Rough figures, taken from calculations and perturbed at random

m-hafnium oxide, sulfur–barium defect pair (S_{O}–Ba_{Hf}) / approximate DFT-HSE06 / pairing energy (n-type limit, EF = Ec, > 0 is attractive): 0.73 eV
baddeleyite (zirconia), lanthanum–carbon defect pair (La_{Zr}–C_{O}) / approximate DFT-HSE06 / acceptor ionization energy (0/1−): 3.81 eV
SiC (space group P63mc), Na migration by the interstitial mechanism, 4H, charge +1 / approximate DFT-HSE06 / migration barrier in the (0 0 1) plane: 3.17 eV